# Surrogate-model predictions for materials that may not exist

| Crystal | Symmetry | Case | Theory | Result |
|---|---|---|---|---|
| ScAl$_3$N$_4$(010) [wurtzite (11-20)] with a lanthanum vanadate (001) overlayer | - | - | ML-r²SCAN+rVV10 with HSE06 band edges | valence-band offset (LaVO$_4$ minus ScAl$_3$N$_4$) -1.9 eV |
| Pt9InSb2 | Pccm | (110) surface | ML-r²SCAN | surface energy 1.2 J/m² |
| monoclinic Ag1 Mn1 O6 Pt1 | C2/c | - | ML-HSE | estimated E$_{gap}$ 0.2 eV |
| monoclinic As1 C1 Mg2 P2 Sn2(100) surface | P2$_1$/c | - | ML-r²SCAN | surface energy 0.5 J/m² |